Y5ScZn6 in Cmmm by ML-r2SCAN → maximum plasma frequency 3.8 eV
HoPd4B4 in I4_1/acd by ML-r2SCAN → maximum plasma frequency 3.5 eV